Mg4Al2AsPO12 [Cm], V(O)^0, O-rich
functional: ML-r²SCAN
defect formation energy: 2.96 eV

RbTl2Cd2F11 [P63mc], at 300 K
functional: ML-r2SCAN+U
lattice thermal conductivity without isotope scattering: 0.85 W/(m K)

La2PtZn3In4 [P-4m2]
functional: ML-r²SCAN
plasma frequency: 4.55 eV

TiRe on amorphous Al2O3
functional: ML-r²SCAN
remark: a learned potential made the glass; this method failed a lab check
effective work function: 3.82 eV